Machine-learning estimates, not calculations

ferroelectric orthorhombic HfO₂, manganese–beryllium defect pair (Mn_Hf–Be_Hf) by ML-estimated hybrid DFT (HSE06) -> association energy for neutral pair from neutral constituents (positive = bound) 0.97 eV
wurtzite AlN, selenium–carbon defect pair (Se_N–C_N) by ML-estimated hybrid DFT (HSE06) -> association energy for C_N′ + Se_N• → (C_N–Se_N)× (positive = bound) 0.65 eV
diamond cubic Si, vanadium in an interstitial position paired with vanadium in an interstitial position by ML-predicted hybrid DFT (HSE06) -> association energy for vanadiumᵢ× + vanadiumᵢ× → (vanadiumᵢ–vanadiumᵢ)× (positive = bound) 1.5 eV
3C-SiC (F4̄3m), antimony–arsenic defect pair (Sb_C–As_Si) by surrogate hybrid DFT (HSE06) -> association energy for EF at midgap (positive = bound) -0.61 eV
sapphire (Al₂O₃), sodium–gallium defect pair (Naᵢ–Ga_Al) by estimated hybrid DFT (HSE06) -> association energy for Ga_Al× + Naᵢ• → (Ga_Al–Naᵢ)• (positive = bound) 0.07 eV
α-quartz SiO2 (P3221), Y on Si's site next to interstitial N by ML-hybrid DFT (HSE06) -> association energy for neutral pair from neutral constituents (positive = bound) 2.89 eV
bixbyite In₂O₃, antimony–niobium defect pair (Sb_In–Nb_In) by ML-hybrid DFT (HSE06) (remark: shallow levels aren't counted) -> (2+/3+) charge transition level above the VBM 2.47 eV
wurtzite GaN (P63mc), Hf on Ga's site next to Mn on Ga's site by ML-hybrid DFT (HSE06) -> association energy for Hf_Ga• + Mn_Ga• → (Hf_Ga–Mn_Ga)•• (positive = bound) -0.23 eV
alpha-quartz GeO₂, tantalum–tin defect pair (Ta_Ge–Sn_Ge) by ML-estimated hybrid DFT (HSE06) -> association energy for neutral pair from neutral constituents (positive = bound) 0.13 eV